| formula | symmetry | system | theory | heat of solution from its element [eV] |
|---|---|---|---|---|
| Ge | R-3m | dilute Mg solute | ML-r²SCAN+rVV10 | 0.7 |
| C | P63/mmc | dilute W solute | ML-r²SCAN+rVV10 | 4.8 |